ML estimates for materials that may not exist (not simulated directly):

When K4CuIn5Se10 in C2, No. 5 is calculated with ML-r²SCAN+rVV10, the bulk modulus is 25.0 GPa.